compound  space group  method  imaginary part of the interband dielectric function at 1 eV
Y2MgRh4Ga  No. 123  ML-r2SCAN  40.2
LaCo2Cu  No. 123  ML-r2SCAN  30.5
N3Co  No. 25  ML-r2SCAN  19.1
Ti2AgSi2  C2/m  ML-r2SCAN  33.1
Hg3InS4  No. 121  ML-r2SCAN  1.20
Mn3Fe4Ni3Ir2  No. 123  ML-r2SCAN  35.6
La3SbP2  P-3m1  ML-r2SCAN  11.1
LaCuAl4  No. 63  ML-r2SCAN  47.3
Fr3Cs2In5Pb5  No. 164  ML-r2SCAN  12.0
Ni2OsGe  No. 123  ML-r2SCAN  45.4
Mg3Rh2IrGe3  No. 189  ML-r2SCAN  29.5
AcSc5Se6  C2/m  ML-r2SCAN  4.79
LaInPd4Cu2  No. 187  ML-r2SCAN  31.0
Ti8NiPd3  P4/mmm  ML-r2SCAN  35.4
Cu2NaS3  Imm2  ML-r2SCAN  5.8
BaNi3Ge2  No. 194  ML-r2SCAN  21.2
La12Rh6Si  Im-3  ML-r2SCAN  41.9
La2Fe7Si  No. 115  ML-r2SCAN  41.6
In3Au5  No. 65  ML-r2SCAN  46.5
Sr2Cu3Al  No. 69  ML-r2SCAN  26.6
IrNi2Zn2  No. 65  ML-r2SCAN  41.2
Hf2TiLa4Ga4  No. 71  ML-r2SCAN  35.2
La3Ga10Cu6Pt3  No. 191  ML-r2SCAN  38.2
Sr2Ni3CuPt2  No. 156  ML-r2SCAN  24.1